{"formula": "NiIr16Si15", "sg": "Cm, #8", "xc": "ML-r2SCAN", "energy of formation [eV/atom]": -0.7}